Output of a DFT surrogate for known or invented materials (not calculations):

Task: estimate the ML model of a dielectric-dependent hybrid + spin-orbit coupling result for the PbSnxTi1−xO3 (x = 0.75)/potassium niobate heterojunction on La0.5Bi0.5ScO3(001) (remark: this method failed a lab check).
Answer: electron barrier from the first layer into the second -1.01 eV